Surrogate-model predictions

With ML-estimated r2SCAN+rVV10, we obtain for tetragonal FePt(001) on a hexagonal Hf5Ge3(10-10) substrate a W_sep of 4.7 J/m².
With ML-estimated r2SCAN+rVV10, we obtain for I4/mcm Mo5Ge3(110) on Fm-3m NaI(100) (remark: this method failed a lab check: work of separation) a W_sep of 0.7 J/m².
Calculations on orthorhombic TiGe2(010) on a TaN(10-10) [P-6m2] substrate with ML-estimated r2SCAN+rVV10 yield a W_sep of 1.4 J/m².
With ML-estimated r2SCAN+rVV10, we obtain for Pm-3m TiRe(111) on Im-3m Mo(111) a W_sep of 7.9 J/m².
With ML-estimated r2SCAN+rVV10, we obtain for cubic Mo(110) on a cubic V3Ge(110) substrate a W_sep of 5.4 J/m².
Calculations on orthorhombic PtGe2(010) on a cubic KF(100) substrate with ML-estimated r2SCAN+rVV10 (remark: this method failed a lab check: work of separation) yield a W_sep of 0.3 J/m².
Calculations on cubic NdZn(100) on a rhombohedral BaGeF6(10-10) substrate with ML-estimated r2SCAN+rVV10 (remark: this method failed a lab check: work of separation) yield a W_sep of 1.4 J/m².
With ML-estimated r2SCAN+rVV10, we obtain for F-43m LiZnP(110) on Pnma Sr3GeO(100) a W_sep of 1 J/m².
Calculations on C2/m BaBiO3(010) on R3m CsGeI3(11-20) with ML-estimated r2SCAN+rVV10 yield a W_sep of 0.8 J/m².
With ML-estimated r2SCAN+rVV10, we obtain for Fm-3m Ag(111) on Pm-3n Nb3Pt(111) a W_sep of 2.9 J/m².
Calculations on cubic TbAs(100) on a cubic MgPd(100) substrate with ML-estimated r2SCAN+rVV10 yield a W_sep of 2 J/m².
Calculations on cubic TiTc(111) on a cubic MgCu2(111) substrate with ML-estimated r2SCAN+rVV10 yield a W_sep of 3.5 J/m².
With ML-estimated r2SCAN+rVV10, we obtain for Fm-3m Ag(111) on I4/mmm In(001) a W_sep of 1.6 J/m².
Calculations on P63/mmc Os(10-10) on C2/m Nb6C5(021) with ML-estimated r2SCAN+rVV10 yield a W_sep of 4.2 J/m².
With ML-estimated r2SCAN+rVV10, we obtain for a Nb(110) coating on VC(110) (remark: this method has passed no lab check, and failed one on pairs that react) a W_sep of 5.3 J/m².
With ML-estimated r2SCAN+rVV10, we obtain for Im-3m Ta(110) on C2/c Y2GeO5(110) (remark: this method failed a lab check: work of separation) a W_sep of 2.6 J/m².
With ML-estimated r2SCAN+rVV10, we obtain for cubic Cr3Si(110) on a tetragonal Si3Ge(112) [diamond structure (110)] substrate (remark: this method failed a lab check: work of separation) a W_sep of 4.6 J/m².
With ML-estimated r2SCAN+rVV10, we obtain for TiSi2(010) [Cmcm] on a tetragonal LaSF(001) substrate (remark: this method failed a lab check: work of separation) a W_sep of 1.3 J/m².
With ML-estimated r2SCAN+rVV10, we obtain for cubic PaAs(100) on a tetragonal Fe2B(101) substrate a W_sep of 3.4 J/m².
Calculations on tetragonal Sr2Nb5O9(001) on an orthorhombic CoGe2(110) substrate with ML-estimated r2SCAN+rVV10 yield a W_sep of 1.8 J/m².
With ML-estimated r2SCAN+rVV10, we obtain for orthorhombic W2C(101) on a tetragonal LuVO4(100) substrate (remark: this method failed a lab check: work of separation) a W_sep of 1.8 J/m².
Calculations on tetragonal InGaSb2(100) [zincblende (110)] on a tetragonal AgGaSe2(101) substrate with ML-estimated r2SCAN+rVV10 yield a W_sep of 0.6 J/m².
Calculations on cubic Fe(110) on a cubic AuZn(100) substrate with ML-estimated r2SCAN+rVV10 yield a W_sep of 3.5 J/m².
Calculations on cubic RuAl(111) on an orthorhombic Ba2ZnBi2(011) substrate with ML-estimated r2SCAN+rVV10 (remark: this method failed a lab check: work of separation) yield a W_sep of 2.4 J/m².